These calculated values have been blurred a little, so none is exact

1. m-HfO$_{2}$, barium–tin complex ($\mathrm{Ba_{Hf}}$–$\mathrm{Sn_{Hf}}$): approximate HSE06 (remark: some electrons of Ba_Hf–Sn_Hf(-4) may be the host's own; the host may rearrange around Ba_Hf–Sn_Hf(-4)) E$_{CBM}$ - E(2−/4−) 0.49 eV